# Predictions of a model fitted to DFT for possibly hypothetical materials

We ran ML-r²SCAN+rVV10 on amorphous Se24Te76 (remark: a learned potential made the glass) and found that its mean bond length is 2.742 Å.
When Li₈N₂S (space group I4₁md, tetragonal) is calculated with ML-r²SCAN, the square of the largest thickness-shear coupling factor k is 4.8 %.
We ran ML-r²SCAN on stannite Cu₂FeSnS₄(001) (from the bulk band edges) and found that its electron affinity (EA) is 4.43 eV.
We ran ML-r²SCAN+U on Sr₃Cu₂AlO₉ (space group P3̄m1, trigonal) and found that its position of the reflectivity dip is 547 nm.